Estimates, from a fitted model

Columns: ML-estimated tensile modulus [gigapascals]; ML-estimated enthalpy of formation [eV per atom]
SiSb2, 69, -0.01
TaH4N3, 53, -0.41
ZnCo₃O, 181, -0.55
Nb4GaC3, 329, -0.66
Sc₁.₉F₀.₁BC₂, 213, -0.80
YbAl₈Pt₄, 155, -0.90
strontium zirconium selenide, 71, -1.84
Ba₀.₉₂Ni₄Sb₆.₃₃Sn₅.₆₇, 115, -0.33